These notes report only estimates from a machine-learned model of what the named methods would give, not calculations or measurements. Some random noise has been added.

The table lists the ML-DFT-HSE06 interstitial binding energy (relative to the existing neutral cluster and a distant neutral interstitial, positive if bound) for a single Zn3V defect in diamond cubic Si (Fd-3m) after capturing the Zn interstitial as about 3.39 eV.
Estimated association energy (positive = bound) for neutral pair from neutral constituents for copper at an interstitial site next to an indium substitutional in Si-I (ML-DFT-HSE06): 1.42 eV.
With ML-DFT-HSE06, the binding energy (positive if they attract) (between neutral defects) for the (Ta_i + P_Ge) complex in zinc-blende Si0.5Ge0.5 (alloy in an ordered configuration) is 0.95 eV.
Evaluating the binding energy Eb (positive means attraction) for neutral defects for Pd on Ge's site next to Sn on Ge's site in zinc-blende SiGe (F-43m, an ordered alloy) with ML-DFT-HSE06 gives about 0.1 eV.
Next is a single BeSe2V defect in Ge (remark: all defects neutral), where ML-DFT-HSE06 puts the total vacancy-dopant binding energy at about 4.75 eV.
